Crystal & Symmetry & Case & Theory & Remark & Ionization potential (IP) [eV] \\
\hline
Sn$_{2}$Pd$_{2}$TiZr(100) slab & #6 & from the bulk band edges & ML-r²SCAN+rVV10 & - & 4.40 \\
Ge2Si & P-3m1 & (0001) surface, from the bulk band edges & ML-HSE & - & 4.81 \\
CdCuLaAs$_{2}$(10$\bar{1}$1) slab & #156 & from the bulk band edges & ML-r²SCAN+rVV10 & - & 3.79 \\
Mg$_{2}$GeAs$_{4}$(100) slab & #62 & from the bulk band edges & ML-HSE & - & 5.12 \\
Co$_{2}$NdO$_{4}$Cl(102) slab & #123 & from the bulk band edges & ML-r²SCAN & 4f levels left out & 5.84 \\
NbHoO$_{4}$(001) slab & #13 & from the bulk band edges & ML-HSE & 4f levels left out & 8.52 \\
Be$_{5}$CaP$_{4}$(01$\bar{1}$5) slab & #160 & from the bulk band edges & ML-r²SCAN & - & 4.13 \\
BaCaRu2O8 & R-3 & (01-12) surface, from the bulk band edges & ML-r²SCAN & - & 5.82 \\